Machine-learning estimates for real and hypothetical materials.

When tetragonal Nd₂CdSi₂ (neodymium cadmium silicide) in P4/mbm, no. 127 is calculated with ML-r2SCAN, the incompressibility is 76 GPa.
We ran ML-RPBE on hexagonal LaMn₄Fe₁₂Sn₃Rh₄(20-23) in P-6m2, no. 187 and found that its DFT-RPBE CO adsorption energy is -1.73 eV.
When trigonal Sr₃AlNi₃Ge₄ (strontium aluminum nickel germanide) in P312, no. 149 is calculated with ML-r2SCAN, the incompressibility is 71 GPa.
When a β-SiB₃(010)/monoclinic BiVO₄(11-1) junction is calculated with ML-r2SCAN+rVV10 (remark: this method failed a lab check), the work per unit area to separate the interface into two free surfaces is 1.92 J/m2.